Estimated by a model fitted to DFT

ML-estimated r²SCAN+rVV10 predicts that the Ta-terminated Ta2AlC(0001) (211 MAX structure)–Al(111) interface (remark: this method has passed no lab check, and failed one on pairs that react) has a work of separation W_sep of 3.96 J/m².
ML-estimated r²SCAN+rVV10 predicts that cubic TmAu(100) grown on cubic HfO2(110) (remark: this method failed a lab check: work of separation) has a work of separation W_sep of 2.35 J/m².
ML-estimated r²SCAN+rVV10 predicts that tetragonal TlInTe2(110) grown on rock-salt LiF(100) has a work of separation W_sep of 0.12 J/m².
ML-estimated r²SCAN+rVV10 predicts that AlB2-type YSi2(10-10) grown on L12 VIr3(110) has a work of separation W_sep of 4.81 J/m².